| compound | symmetry | method | remark | result |
|---|---|---|---|---|
| TaCo₆Ag₆Te₂Au | R3m, no. 160 | ML-r²SCAN | - | compression modulus 103 GPa |
| non-crystalline Ge₀.₄Hf₀.₃₅Bi₀.₂₅O₁.₈₇₅ | - | ML-r²SCAN with HSE06's shift | a learned potential made the glass; this method failed a lab check | estimated optical band gap (Tauc) 4.31 eV |